Values estimated by a neural network for possibly hypothetical materials (not calculations):

With ML-r2SCAN+rVV10, we obtain for the single-layer WSSe (Se side down)/Ru(10-10) interface a Wad (unrelaxed) of 1.32 J/m².